ML estimates for materials that may not exist (not first-principles results).

ML-r2SCAN+rVV10 with HSE06 band edges gives F-43m InP(110) on R-3m Sb2Te3(0001) a valence band offset E<sub>v</sub>(InP) − E<sub>v</sub>(Sb<sub>2</sub>Te<sub>3</sub>) of -0.40 eV.
ML-r2SCAN+rVV10 with HSE06 band edges gives the trigonal SrZn<sub>2</sub>P<sub>2</sub>(10-11)/2H-AgAlO<sub>2</sub>(10-10) interface a valence band offset E<sub>v</sub>(SrZn<sub>2</sub>P<sub>2</sub>) − E<sub>v</sub>(AgAlO<sub>2</sub>) of 2.44 eV.
ML-r2SCAN+rVV10 with HSE06 band edges predicts that the cubic LiCl(100)/rhombohedral NaInSe<sub>2</sub>(10-14) interface has a valence band offset E<sub>v</sub>(LiCl) − E<sub>v</sub>(NaInSe<sub>2</sub>) of -2.32 eV.
ML-r2SCAN+rVV10 with HSE06 band edges gives the cubic K<sub>2</sub>Pt(110)/orthorhombic FeP<sub>2</sub>(010) interface a valence band offset E<sub>v</sub>(K<sub>2</sub>Pt) − E<sub>v</sub>(FeP<sub>2</sub>) of -0.16 eV.
ML-r2SCAN+rVV10 with HSE06 band edges predicts that the HfO<sub>2</sub>(010) (Pbca)/rhombohedral MgTiO<sub>3</sub>(01-12) interface, lattice match 3 has a valence band offset E<sub>v</sub>(HfO<sub>2</sub>) − E<sub>v</sub>(MgTiO<sub>3</sub>) of 0.05 eV.
ML-r2SCAN+rVV10 with HSE06 band edges predicts that C2/m MnPS3(001) on P42/mnm SnO2(100) has a valence band offset E<sub>v</sub>(MnPS<sub>3</sub>) − E<sub>v</sub>(SnO<sub>2</sub>) of 2.20 eV.
ML-r2SCAN+rVV10 with HSE06 band edges gives I-42d AgGaTe2(110) on P-4m2 BAlAs2(112) [zincblende (110)], fit 4 a valence band offset E<sub>v</sub>(AgGaTe<sub>2</sub>) − E<sub>v</sub>(BAlAs<sub>2</sub>) of -0.06 eV.
ML-r2SCAN+rVV10 with HSE06 band edges predicts that P63/mmc BN(0001) on I-42d CuGaS2(110), fit 2 has a valence band offset E<sub>v</sub>(BN) − E<sub>v</sub>(CuGaS<sub>2</sub>) of -0.80 eV.
ML-r2SCAN+rVV10 with HSE06 band edges predicts that the fluorite CaF<sub>2</sub>(110)/rhombohedral B<sub>6</sub>As(10-11) interface has a valence band offset E<sub>v</sub>(CaF<sub>2</sub>) − E<sub>v</sub>(B<sub>6</sub>As) of -2.51 eV.
ML-r2SCAN+rVV10 with HSE06 band edges predicts that cubic thallium hexachloroplatinate (100) with an α-Ge3N4(10-10) overlayer has a valence band offset E<sub>v</sub>(Ge<sub>3</sub>N<sub>4</sub>) − E<sub>v</sub>(Tl<sub>2</sub>PtCl<sub>6</sub>) of 0.81 eV.
ML-r2SCAN+rVV10 with HSE06 band edges gives the hexagonal perovskite Ba<sub>5</sub>Nb<sub>4</sub>O<sub>15</sub>(0001)/anti-Ruddlesden-Popper Ca<sub>4</sub>P<sub>2</sub>O(101) interface a valence band offset E<sub>v</sub>(Ba<sub>5</sub>Nb<sub>4</sub>O<sub>15</sub>) − E<sub>v</sub>(Ca<sub>4</sub>P<sub>2</sub>O) of -3.39 eV.
ML-r2SCAN+rVV10 with HSE06 band edges predicts that the perovskite GdScO<sub>3</sub>(110)/trigonal SiO<sub>2</sub>(01-11) interface (remark: 4f levels left out) has a valence band offset E<sub>v</sub>(GdScO<sub>3</sub>) − E<sub>v</sub>(SiO<sub>2</sub>) of 1.70 eV.
ML-r2SCAN+rVV10 with HSE06 band edges gives Fm-3m KF(100) on R-3m RbHoTe2(0001), fit 2 (remark: 4f levels left out) a valence band offset E<sub>v</sub>(KF) − E<sub>v</sub>(RbHoTe<sub>2</sub>) of -5.43 eV.
ML-r2SCAN+rVV10 with HSE06 band edges predicts that the tetragonal ZnP<sub>2</sub>(001)/rhombohedral Al<sub>2</sub>O<sub>3</sub>(0001) interface has a valence band offset E<sub>v</sub>(ZnP<sub>2</sub>) − E<sub>v</sub>(Al<sub>2</sub>O<sub>3</sub>) of 2.56 eV.
ML-r2SCAN+rVV10 with HSE06 band edges gives the cubic GaAs(110)/half-Heusler YNiSb(100) interface a valence band offset E<sub>v</sub>(GaAs) − E<sub>v</sub>(YNiSb) of -0.50 eV.
ML-r2SCAN+rVV10 with HSE06 band edges predicts that the tetragonal MnF<sub>2</sub>(100)/orthorhombic CaZrO<sub>3</sub>(001) interface has a valence band offset E<sub>v</sub>(MnF<sub>2</sub>) − E<sub>v</sub>(CaZrO<sub>3</sub>) of 1.08 eV.
ML-r2SCAN+rVV10 with HSE06 band edges predicts that Ia-3 Y2O3(110) on I41/amd SrCrO4(101) has a valence band offset E<sub>v</sub>(Y<sub>2</sub>O<sub>3</sub>) − E<sub>v</sub>(SrCrO<sub>4</sub>) of 1.16 eV.
ML-r2SCAN+rVV10 with HSE06 band edges gives the tetragonal CaO<sub>2</sub>(001)/cubic KMnF<sub>3</sub>(111) interface a valence band offset E<sub>v</sub>(CaO<sub>2</sub>) − E<sub>v</sub>(KMnF<sub>3</sub>) of -0.09 eV.
ML-r2SCAN+rVV10 with HSE06 band edges predicts that the perovskite YScO<sub>3</sub>(100)/cubic AlAs(100) interface, lattice match 2 has a valence band offset E<sub>v</sub>(YScO<sub>3</sub>) − E<sub>v</sub>(AlAs) of -3.03 eV.
ML-r2SCAN+rVV10 with HSE06 band edges gives the rhombohedral AlF<sub>3</sub>(10-14)/monoclinic Ta<sub>2</sub>O<sub>5</sub>(100) interface a valence band offset E<sub>v</sub>(AlF<sub>3</sub>) − E<sub>v</sub>(Ta<sub>2</sub>O<sub>5</sub>) of -3.01 eV.
ML-r2SCAN+rVV10 with HSE06 band edges gives the cubic ScPdSb(110)/cubic BaSnO<sub>3</sub>(110) interface a valence band offset E<sub>v</sub>(ScPdSb) − E<sub>v</sub>(BaSnO<sub>3</sub>) of 3.34 eV.
ML-r2SCAN+rVV10 with HSE06 band edges gives the trigonal MgBr<sub>2</sub>(0001)/rhombohedral KPrS<sub>2</sub>(0001) interface (remark: 4f levels left out) a valence band offset E<sub>v</sub>(MgBr<sub>2</sub>) − E<sub>v</sub>(KPrS<sub>2</sub>) of -4.93 eV.
ML-r2SCAN+rVV10 with HSE06 band edges gives the orthorhombic HfGeTe<sub>4</sub>(010)/cubic ZnSe(110) interface a valence band offset E<sub>v</sub>(HfGeTe<sub>4</sub>) − E<sub>v</sub>(ZnSe) of 1.25 eV.
ML-r2SCAN+rVV10 with HSE06 band edges predicts that the β-Ag<sub>2</sub>MoO<sub>4</sub>(110)/tetragonal Ba<sub>2</sub>SnO<sub>4</sub>(001) interface, lattice match 2 has a valence band offset E<sub>v</sub>(Ag<sub>2</sub>MoO<sub>4</sub>) − E<sub>v</sub>(Ba<sub>2</sub>SnO<sub>4</sub>) of -0.11 eV.